# ML estimates (not first-principles results)

We ran ML-r²SCAN on a dilute S solute in Ti (Fm-3m) and found that its heat of solution from its element is -1.57 eV.